Rough figures, taken from calculations and perturbed at random

rhombohedral LaAlO3 [R-3c], N substituting for O next to N in place of one O atom / approximate HSE06 / complex binding energy for total charge -2 -0.39 eV
cubic Y2O3 [Ia-3], Al in place of one Y atom paired with a vacancy on the O site / approximate HSE06 / Fermi-level-dependent binding energy at mid-gap 0.95 eV
zinc-blende GaAs [F-43m], As on the Ga sublattice and the Zn_Ga substitutional defect side by side / approximate HSE06 / binding energy (positive if they attract) (As_Ga(0) + Zn_Ga(-1) → As_Ga–Zn_Ga(-1)) -0.12 eV
monoclinic HfO2, S on the O site paired with an O atom at an interstitial site / approximate HSE06 (remark: S_O–O_i(+2) has rearranged away from the named sites) / binding energy for S_O(+2) + O_i(0) → S_O–O_i(+2) 4.08 eV
4H-SiC, complex of beryllium in place of one silicon atom and a fluorine atom at an interstitial site / approximate HSE06 (remark: Be_Si–F_i can rearrange into a lower defect) / fixed-charge binding energy (q = 0) 2.85 eV
wurtzite GaN, interstitial Li adjacent to the Cd-on-Ga substitution / approximate HSE06 / defect-pair binding energy for Cd_Ga(-1) + Li_i(+1) → Cd_Ga–Li_i(0) 0.62 eV
cubic In2O3, Ge replacing an In atom beside a F atom occupying an O site / approximate HSE06 / binding energy (positive if they attract) (F_O(+1) + Ge_In(+1) → F_O–Ge_In(+2)) 0.06 eV
alpha-SnO [P4/nmm], nitrogen atom occupying an oxygen site beside substitutional potassium on the tin sublattice / approximate HSE06 / neutral-state association energy -0.22 eV
rutile SnO2, F occupying one O site directly beside Ta substituting for Sn / approximate HSE06 / energy lowering upon pairing, F_O(+1) + Ta_Sn(+1) → F_O–Ta_Sn(+2) -0.26 eV
monoclinic ZrO2, substitutional Ca on the Zr sublattice paired with a Sr_Zr substitution / approximate HSE06 (remark: the host may rearrange around Ca_Zr–Sr_Zr(0); the host may rearrange around Ca_Zr(0); the host may rearrange around Sr_Zr(0)) / association energy for Ca_Zr(0) + Sr_Zr(0) → Ca_Zr–Sr_Zr(0) 1.43 eV
In0.5Ga0.5As, with In and Ga in alternate (001) planes (the real alloy is mostly random), S_As-V_In complex / approximate HSE06 (remark: v_In can rearrange into a lower defect) / binding energy (positive if they attract) (S_As(+1) + v_In(-2) → S_As–v_In(-1)) 0.59 eV
alpha-Al2O3, Ca_Al-Ca_Al complex / approximate HSE06 (remark: the host may rearrange around Ca_Al–Ca_Al(+1)) / pair binding energy (Ca_Al(0) + Ca_Al(+1) → Ca_Al–Ca_Al(+1)) 1.18 eV
α-quartz SiO2, Mg on Si's site next to interstitial F / approximate HSE06 (remark: Mg_Si–F_i can rearrange into a lower defect; F_i can rearrange into a lower defect) / binding energy (positive if they attract) (Mg_Si(-1) + F_i(-1) → Mg_Si–F_i(-2)) 0.54 eV
crystalline InGaZnO4, with Ga and Zn ordered in rows, nearest-neighbor pair of a vacancy on the Zn site and Sn substituting for In / approximate HSE06 (remark: the host may rearrange around Sn_In–v_Zn(+1); Sn_In–v_Zn can rearrange into a lower defect; the host may rearrange around v_Zn(0)) / association energy for Sn_In(+1) + v_Zn(0) → Sn_In–v_Zn(+1) 0.24 eV
silicon, nearest-neighbor pair of a Se_Si substitution and germanium in place of one silicon atom / approximate HSE06 / fixed-charge binding energy (q = +2) 0.05 eV
β-Si3N4 [P63/m], Ge-on-Si substitution as a nearest neighbour of the Mg_Si substitutional defect / approximate HSE06 (remark: Ge_Si–Mg_Si(-4) has rearranged away from the named sites; some electrons of Ge_Si–Mg_Si(-4) may be the host's own; Ge_Si–Mg_Si(-4) may not be converged) / complex binding energy with E_F at the conduction band's bottom -1.13 eV